K2LiTaTe4 (space group Fddd), neutral vacant Li site, Li-rich / ML-r2SCAN / formation enthalpy 2.54 eV
HfWSi (space group P-62m), neutral vacant W site, W-rich / ML-r2SCAN / formation enthalpy 2.01 eV
Y8AlGa3IrPd3 (space group C2/m), neutral vacant Pd site, Pd-rich / ML-r2SCAN+rVV10 / formation enthalpy 2.14 eV
copper aluminum disulfide (space group I-42d), neutral vacant S site, S-rich / ML-r2SCAN+rVV10 / formation enthalpy 3.76 eV
RePt2 (space group Immm), neutral Pt vacancy, Pt-rich / ML-r2SCAN / formation enthalpy 1.90 eV
AlInAg2Se4 (space group P6_3), neutral vacant Se site, Se-rich / ML-HSE06 / formation enthalpy 2.22 eV
BaZnOSe (space group P6_3mc), neutral vacant Zn site, Zn-rich / ML-r2SCAN / formation enthalpy 3.97 eV
Ti8As2S9 (space group C2/m), neutral S vacancy, S-rich / ML-r2SCAN / formation enthalpy 3.35 eV
Zr3Rh2Pd (space group Cmmm), neutral Zr vacancy, Zr-rich / ML-r2SCAN / formation enthalpy 1.39 eV
Po3TiO8 (space group P-1), neutral O vacancy, O-rich / ML-r2SCAN / formation enthalpy 2.74 eV
Sc7Ni7Ge8 (space group Pmm2), neutral vacant Ni site, Ni-rich / ML-r2SCAN / formation enthalpy 0.83 eV
Co2PdO4 (space group Cmce), neutral vacant O site, O-rich / ML-r2SCAN / formation enthalpy 2.68 eV